Surrogate-model predictions

According to ML-r2SCAN+rVV10, Be(0001) (P63/mmc) on top of TaB2(10-11) (P6/mmm) has a work of separation of 2.7 J/m².